Source of all values: a machine-learned model estimating the named method's output, not calculations or measurements. Some random noise has been added.

The ML-predicted DFT-HSE06 result for the binding energy (positive if they attract) (between neutral defects) of copper in an interstitial position complexed with vanadium in an interstitial position in 4H-carborundum is 1.04 eV.
Using ML-predicted DFT-HSE06, we find that the binding energy (positive if they attract) (between neutral defects) for an O–Sb defect pair (O_i–Sb_As) in CuAu-type InGaAs2 (atomically ordered alloy) is -0.29 eV.
The ML-predicted DFT-HSE06 value of the association energy (energy released on pairing, with all species neutral) for nitrogen on the Mo sublattice as a nearest neighbour of an extra fluorine atom on the monolayer in 1L-MoTe₂ is 1.14 eV.
The association energy (energy cost of separating the pair) for neutral defects obtained with ML-predicted DFT-HSE06 for a substitutional Sb impurity at the As site next to a substitutional Re impurity at the Al site (SbAs–ReAl) in B3 AlAs is 0.60 eV.
Method: ML-predicted DFT-HSE06; property: E$_b$ for neutral defects (positive = bound); structure: a selenium–iron defect pair (Se$_{\mathrm{O}}$–Fe$_{\mathrm{i}}$) in bromellite (BeO); value: about 0.62 eV.
For a C–Ca defect pair (C_i–Ca_Si) in tetragonal zirconium silicate (I4_1/amd, No. 141), the ML-predicted DFT-HSE06 binding energy (positive if they attract) (between neutral defects) is 4.9 eV.
We consider C on Sn's site next to interstitial Co in rutile SnO2 (P42/mnm), for which the ML-predicted DFT-HSE06 binding energy (positive if they attract) (between neutral defects) is 2.7 eV.
For the pairing energy (> 0 is attractive) for neutral pair from neutral constituents of the Sc_In–Sb_P complex in zincblende InP (F-43m, No. 216), ML-predicted DFT-HSE06 yields about 0.3 eV.
For the Eb (neutral defects, positive means attraction) of the sodium-iron pair (Naᵢ–Feᵢ) in anatase titanium dioxide (I4₁/amd), ML-predicted DFT-HSE06 yields 0.9 eV.
